Estimates, from a fitted model

Columns: ML-estimated tensile modulus [GPa]; ML-estimated Hill shear modulus [gigapascals]; ML-estimated Debye temperature θ_D [K]; ML-estimated formation enthalpy [eV/atom]; ML-estimated melting temperature [K]
K$_{12}$Rb$_{2}$S$_{2}$CuO$_{14}$ [P2$_{1}$/c] = 35.1 13.4 270 -1.8 992
CMgSn = 101 40.7 330 0.17 1167
Ba$_{2}$ZrNi$_{3}$O$_{7}$ = 150 59 390 -2.4 1979
Mn$_{0.058}$Fe$_{3.155}$Co$_{0.087}$Ge [P6$_{3}$/mmc] = 159 59 380 -0.11 1391
Cu$_{1.92}$O$_{0.78}$S$_{0.15}$N$_{0.15}$ = 59 22.7 250 -0.40 1226
W3Ga2 = 286 108 350 0.01 1863
Ti0.7Zr0.3B2 = 554 250 1100 -1.1 3401
Ti$_{2}$Na$_{2}$C$_{3}$N = 145 59 520 -0.55 1590
K$_{5}$Hf$_{2}$F$_{13}$ = 41.4 16.6 270 -3.6 1040
Ba3Co(CO)3 = 57 21.7 240 -1.7 1408
Gd$_{0.5}$Ce$_{0.5}$ = 42.9 17.2 140 -0.08 1155
DyTa$_{4}$ = 117 43.9 200 0.03 2309
Zn5Ag4Pt = 83 29.6 220 -0.18 1049
YFe$_{4}$Sb$_{12}$ = 137 57 310 -0.21 1187
NiBTa = 398 159 500 -0.62 2229
NbTaZrC4S = 341 144 590 -0.8 2794
Al22Re = 121 45.4 470 -0.10 1052
Zr1.1Ni2Sn1.9 = 145 54 310 -0.56 1565
Ti$_{0.8}$Zr$_{0.2}$B$_{2}$ = 555 251 1100 -1.1 3328
Ti0.73Ta0.27C = 503 212 770 -1.0 3395
ScClO = 71 28.0 360 -3.3 1757
GdH$_{2}$ClS$_{2}$ = 46.9 18.8 260 -1.4 840
Ba$_{0.9}$Zn$_{0.1}$CaAuN = 64 25.0 220 -0.73 1276
Hf$_{0.81}$Zr$_{0.19}$B$_{2}$ = 538 247 740 -1.1 3501
Si0.89Ge0.11 = 145 61 550 -0.05 1468
GeIr3W3 = 309 117 300 -0.21 2160
Ta$_{2}$V$_{2.84}$Al$_{1.16}$ = 188 70 340 -0.18 1945
Ta$_{0.4}$Fe$_{0.6}$ [R$\bar{3}$m] = 275 102 380 -0.16 1993
Li$_{3}$CuSeCO$_{7}$ = 60 23.2 400 -1.6 939
Nb$_{1.09}$Co$_{1.91}$ = 273 95 430 -0.18 1679
MoLa$_{2}$ = 47.7 17.6 160 0.07 1146
Ta$_{0.108}$Nb$_{0.432}$Fe$_{0.37}$Al$_{0.09}$ = 233 86 390 -0.18 1753